{"compound": "Ga7AlAs8", "space_group": "F-43m", "system": "Al vacancy", "method": "ML-r2SCAN+rVV10 with HSE06 band edges", "remark": "further charges may be stable", "transition level above valence band (0/-1) [eV]": 0.35}
{"compound": "Cu2Al2Se3S", "space_group": "C2", "system": "Mg on Cu's site", "method": "ML-DD-RSH-CAM", "remark": "further charges may be stable", "transition level above valence band (0/-1) [eV]": 3.09}
{"compound": "ordered BeSiAs0.5P1.5", "space_group": "C2", "system": "Al_{Si} center", "method": "ML-r2SCAN with HSE06 band edges", "remark": "further charges may be stable", "transition level above valence band (0/-1) [eV]": 0.04}
{"compound": "TlLaGeS3", "space_group": "P21/m", "system": "Ge vacancy", "method": "ML-hybrid DFT (HSE06)", "remark": "further charges may be stable", "transition level above valence band (0/-1) [eV]": 0.18}
{"compound": "CdSrSe2", "space_group": "Pna21", "system": "V_{Se} center", "method": "ML-DD-RSH-CAM", "remark": "further charges may be stable", "transition level above valence band (0/-1) [eV]": 3.28}
{"compound": "InGaAs2", "space_group": "I-42d", "system": "Cr on Ga's site", "method": "ML-r2SCAN+rVV10 with HSE06 band edges", "remark": "further charges may be stable", "transition level above valence band (0/-1) [eV]": 0.67}
{"compound": "C16H15N5O", "space_group": "P-1", "system": "O vacancy", "method": "ML-hybrid DFT (HSE06)", "remark": "further charges may be stable", "transition level above valence band (0/-1) [eV]": 3.10}
{"compound": "Mg₂SnSiN₄", "space_group": "Pmn2₁", "system": "substitutional neodymium on the tin site", "method": "ML-hybrid DFT (HSE06)", "remark": "further charges may be stable; 4f levels left out", "transition level above valence band (0/-1) [eV]": 0.75}
{"compound": "AgZn3InS5", "space_group": "P1", "system": "Tb on Ag's site", "method": "ML-hybrid DFT (HSE06)", "remark": "further charges may be stable; 4f levels left out", "transition level above valence band (0/-1) [eV]": 2.62}
{"compound": "BS2", "space_group": "P21/c", "system": "N on S's site", "method": "ML-r2SCAN+rVV10 with HSE06 band edges", "remark": "further charges may be stable", "transition level above valence band (0/-1) [eV]": 1.17}
{"compound": "CaYCuTeSe2", "space_group": "Cmcm", "system": "Sb on Te's site", "method": "ML-r2SCAN+rVV10 with HSE06 band edges", "remark": "further charges may be stable", "transition level above valence band (0/-1) [eV]": 0.36}
{"compound": "lutetium sesquiselenide", "space_group": "C2/m", "system": "V_{Lu} center", "method": "ML-r2SCAN+rVV10 with HSE06 band edges", "remark": "further charges may be stable", "transition level above valence band (0/-1) [eV]": 0.26}
{"compound": "ordered BeSnAs1.5P0.5", "space_group": "C2", "system": "Fe_{Sn} center", "method": "ML-r2SCAN with HSE06 band edges", "remark": "further charges may be stable", "transition level above valence band (0/-1) [eV]": 0.25}
{"compound": "cadmium(II) sulfide", "space_group": "F-43m", "system": "P_{S} center", "method": "ML-r2SCAN with HSE06 band edges", "remark": "further charges may be stable", "transition level above valence band (0/-1) [eV]": 0.98}
{"compound": "SbAsO3", "space_group": "P21/c", "system": "N_{O} center", "method": "ML-hybrid DFT (HSE06)", "remark": "further charges may be stable", "transition level above valence band (0/-1) [eV]": 1.30}
{"compound": "Cu2CdSnTeSe3", "space_group": "Cm", "system": "Al_{Sn} center", "method": "ML-r2SCAN+rVV10 with HSE06 band edges", "remark": "further charges may be stable", "transition level above valence band (0/-1) [eV]": 0.03}
{"compound": "Sr2InTaO6", "space_group": "C2/m", "system": "N_{O} center", "method": "ML-r2SCAN with HSE06 band edges", "remark": "further charges may be stable", "transition level above valence band (0/-1) [eV]": 1.99}
{"compound": "indium monophosphide", "space_group": "P63mc", "system": "S_{P} center", "method": "ML-hybrid DFT (HSE06)", "remark": "further charges may be stable", "transition level above valence band (0/-1) [eV]": 1.73}
{"compound": "KSb", "space_group": "P21/c", "system": "Cr_{Sb} center", "method": "ML-hybrid DFT (HSE06)", "remark": "further charges may be stable", "transition level above valence band (0/-1) [eV]": 0.91}
{"compound": "CdWS3", "space_group": "Cmcm", "system": "Ti on W's site", "method": "ML-hybrid DFT (HSE06)", "remark": "further charges may be stable", "transition level above valence band (0/-1) [eV]": 0.13}
{"compound": "Si2SeS3", "space_group": "Cm", "system": "N on S's site", "method": "ML-hybrid DFT (HSE06)", "remark": "further charges may be stable", "transition level above valence band (0/-1) [eV]": 1.27}
{"compound": "SrCuErSe2O", "space_group": "Cmcm", "system": "Ca on Er's site", "method": "ML-r2SCAN with HSE06 band edges", "remark": "further charges may be stable; 4f levels left out", "transition level above valence band (0/-1) [eV]": 0.09}
{"compound": "MgSO3", "space_group": "Pnma", "system": "Li on Mg's site", "method": "ML-r2SCAN with HSE06 band edges", "remark": "further charges may be stable", "transition level above valence band (0/-1) [eV]": 1.37}
{"compound": "platinum disulphide", "space_group": "R-3m", "system": "Cl_{S} center", "method": "ML-hybrid DFT (HSE06)", "remark": "further charges may be stable", "transition level above valence band (0/-1) [eV]": 1.84}
{"compound": "sodium monophosphide", "space_group": "P212121", "system": "C_{P} center", "method": "ML-r2SCAN with HSE06 band edges", "remark": "further charges may be stable", "transition level above valence band (0/-1) [eV]": 0.85}
{"compound": "Tl6I5Cl", "space_group": "C2/m", "system": "V_{Cl} center", "method": "ML-r2SCAN+rVV10 with HSE06 band edges", "remark": "further charges may be stable", "transition level above valence band (0/-1) [eV]": 2.21}
{"compound": "ordered ZnBeSe0.5S1.5", "space_group": "C2/c", "system": "N_{Be} center", "method": "ML-r2SCAN with HSE06 band edges", "remark": "further charges may be stable", "transition level above valence band (0/-1) [eV]": 1.54}
{"compound": "sulvanite-type copper vanadium selenide", "system": "F_{Se} center", "method": "ML-hybrid DFT (HSE06)", "remark": "further charges may be stable", "transition level above valence band (0/-1) [eV]": 1.05}
{"compound": "CaP2O6", "space_group": "Cc", "system": "C on O's site", "method": "ML-DD-RSH-CAM", "remark": "further charges may be stable", "transition level above valence band (0/-1) [eV]": 6.16}
{"compound": "KMgP3O9", "space_group": "P-6c2", "system": "N_{O} center", "method": "ML-r2SCAN with HSE06 band edges", "remark": "further charges may be stable", "transition level above valence band (0/-1) [eV]": 2.38}
{"compound": "Zn4NiPd3F16", "space_group": "R-3c", "system": "Gd on Pd's site", "method": "ML-DD-RSH-CAM", "remark": "further charges may be stable; 4f levels left out", "transition level above valence band (0/-1) [eV]": 5.31}
{"compound": "arsenic(III) telluride", "space_group": "C2/m", "system": "Se_{As} center", "method": "ML-r2SCAN+rVV10 with HSE06 band edges", "remark": "further charges may be stable", "transition level above valence band (0/-1) [eV]": 0.46}